Crystal  Space group  Case  Functional  Remark  Result
Mg3Pd7Si4  C2/m  -  ML-r2SCAN  -  colour CIELAB (L*) 80.6
Ba4Co6Ni6Ir4Pd  Pmmn  -  ML-r2SCAN  -  formation energy with spin-orbit coupling -0.05 eV/atom
CaZnSe2  P-4m2  In on Ca's site  ML-DD-RSH-CAM  further charges may be stable  transition level below conduction band (+1/0) 0.75 eV
MnGa2Ge  P4_2/mnm  -  ML-r2SCAN  -  resistivity times mean free path along best axis 30.2 ×10⁻¹⁶ Ω m²
Ag2BaSnS4(001) on top of CdZnTe2(001) [zincblende (100)], fit 2  -  -  ML-r²SCAN+rVV10 with HSE06 band edges  -  conduction offset (film less substrate) -0.32 eV
Ac3O4Br  P4/mmm  -  ML-r²SCAN+SOC  -  r2SCAN gap with the coupling 3.25 eV
Ti3Ta4Ag19Te2  P-4m2  -  ML-r2SCAN  -  cohesive energy 3.70 eV/atom
Sc3Ti3In3RePt2  P3m1  -  ML-r2SCAN  -  volume 18.8 Å³/atom
MgMnPt4  P-6m2  -  ML-r2SCAN  -  highest plasma frequency 5.50 eV
Y3NbB7  Cmcm  -  ML-r2SCAN  -  Debye temperature 728 K
Sr4Mg3NiSb3O17  P2_1  -  ML-r²SCAN+U  -  largest atomic moment 1.17 μB
Ag2MoO3(SeO3)  Pnma  -  ML-r²SCAN shifted to the HSE06 gap  -  predicted onset above band gap 0.080 eV
SmCo2Y3  Cmcm  -  ML-r2SCAN  4f moments left out  largest spin moment within a sphere 1.36 μB
Li(110) coating on rutile-type RuO2(110)  -  -  ML-r²SCAN+rVV10  -  spacing 0.88 Å
B2InTaO7  I4/mmm  -  ML-r²SCAN shifted to the HSE06 gap+SOC  -  refractive index at 589 nm 1.99
sodium lanthanum oxide  Fd-3m  -  ML-r2SCAN  -  predicted least direct gap 4.35 eV